{"compound": "PbTi2SnO6", "space_group": "Amm2, no. 38", "system": "neutral oxygen vacancy defect, in the oxygen-rich limit", "method": "ML-r²SCAN+U", "formation energy E_f [eV]": 5.1}
{"compound": "Sr2LuO3F(100) surface", "space_group": "P4/nmm, no. 129", "system": "from the bulk band edges", "method": "ML-HSE06 hybrid DFT", "ionization potential [eV]": 4.6}
{"compound": "Y3Bi2As2P3O20", "space_group": "P4/m", "method": "ML-TASK", "estimated band gap [eV]": 4.8}
{"compound": "Sc6MnAl2", "space_group": "P-62m", "system": "(30-31) surface", "method": "an ML model of the study of adsorption in HSE06 (starting from r²SCAN's structures)", "HSE06 adsorption energy of COOH [eV]": -3.1}
{"compound": "88.6SiO2-8.1La2O3-3.2MgO glass (mol%)", "method": "ML-r2SCAN meta-GGA", "remark": "a learned potential made the glass", "estimated band gap including tail states [eV]": 4.5}
{"compound": "Sn3Ta/a-HfO2 gate stack", "method": "ML-r2SCAN meta-GGA", "remark": "a learned potential made the glass; this method failed a lab check", "EWF [eV]": 4.3}
{"compound": "Ti3Ga deposited on InAlP2(110)", "method": "ML-r²SCAN with HSE06 band edges", "remark": "this method failed a lab check", "φBn [eV]": 0.9}
{"compound": "Tl(0001)/BN(0001) (layered boron nitride type) interface", "method": "ML-r²SCAN+rVV10 with HSE06 band edges", "φBn [eV]": 2.3}
{"compound": "Nb6RuZn", "space_group": "P-6, no. 174", "method": "ML-r²SCAN, from the Fermi surface", "mean plasma frequency [eV]": 3.7}
{"compound": "CsGeAsCl6", "space_group": "P312, no. 149", "method": "ML-r²SCAN+rVV10", "effective mass of electrons [m₀]": 1.2}
{"compound": "SmGaO3(11-1) surface", "space_group": "P21, no. 4", "method": "ML-r2SCAN meta-GGA", "remark": "4f levels left out", "ionization potential [eV]": 6.3}
{"compound": "KCuS(10-10) surface", "space_group": "P63/mmc, no. 194", "method": "ML-r2SCAN meta-GGA", "ionization potential [eV]": 2.5}
{"compound": "Sn3Sb2", "space_group": "R-3m, no. 166", "method": "ML-r²SCAN+rVV10", "bulk modulus [GPa]": 50}
{"compound": "SrYRh2Ga2", "space_group": "P-3m1, no. 164", "method": "ML-r2SCAN meta-GGA", "bulk modulus [GPa]": 77}
{"compound": "TaRu(110)/Ti3O(0001), fit 2", "method": "ML-r²SCAN+rVV10", "remark": "this method failed a lab check", "W_sep [J/m^2]": 5.3}
{"compound": "23.5La2O3-40.7SrO-35.8HfO2 glass (mol%)", "method": "ML-r²SCAN with HSE06's shift", "remark": "a learned potential made the glass; this method failed a lab check", "estimated Tauc bandgap Eg [eV]": 5.1}
{"compound": "Rb2LaCl5", "space_group": "Pnma, no. 62", "method": "ML-r2SCAN meta-GGA", "ε∞ (r2SCAN)": 2.8}
{"compound": "Sc4ZrAl", "space_group": "Cmmm", "system": "(151) surface", "method": "ML-r²SCAN+rVV10", "electron work function [eV]": 3.6}
{"compound": "PbYLiS3", "space_group": "Pnma, no. 62", "method": "ML-HSE06 hybrid DFT", "high-frequency dielectric constant ε∞": 6.6}
{"compound": "V(110)/anti-CdI2-structured Ta2C(0001) interface", "method": "ML-r²SCAN+rVV10", "remark": "this method failed a lab check", "W_sep [J/m^2]": 5.5}
{"compound": "FrMgBr3", "space_group": "P63/mmc", "system": "(10-13) surface", "method": "ML-r²SCAN+rVV10", "surface energy σ [J/m^2]": 0.3}
{"compound": "lithium niobate", "space_group": "P21/c, no. 14", "system": "neutral niobium vacancy defect, in the niobium-rich limit", "method": "ML-r2SCAN meta-GGA", "formation energy E_f [eV]": 13.7}
{"compound": "Zr(0001)/wurtzite-structured ZnO(11−20) interface", "method": "ML-r²SCAN+rVV10 with HSE06 band edges", "φBn [eV]": -0.2}
{"compound": "Ag2GeSnSe4", "space_group": "R3m, no. 160", "method": "ML-r2SCAN meta-GGA", "estimated band gap [eV]": 0.0}